Neural-network predictions for known or invented materials (not first-principles results)

We ran ML-r2SCAN meta-GGA on cubic SbMnNiSi (No. 216) and found that its estimated band gap is 0.0 eV.
We ran ML-r2SCAN meta-GGA on orthorhombic LiB2C5N (No. 38) and found that its estimated band gap is 0.4 eV.